# Estimates from a network trained on simulations for materials that may not exist (not first-principles results)

Calculations on Mg2CoNb2O8 in C2/c with ML-r2SCAN+U and HSE06 yield a static dielectric constant of 15.9.
With ML-r2SCAN, we obtain for the (100) surface plane of HgSiN$_{2}$ in Pna2$_{1}$, No. 33 an ionization energy of 5.51 eV.
With ML-r2SCAN, we obtain for amorphous Ge34As32Se34 (remark: a learned potential made the glass) a static dielectric constant of 16.2.
With ML-r2SCAN, we obtain for a neutral oxygen-site vacancy in NaMo$_{3}$O$_{2}$N$_{2}$ in P2$_{1}$/m, No. 11 (O-rich) a formation energy of 4.59 eV.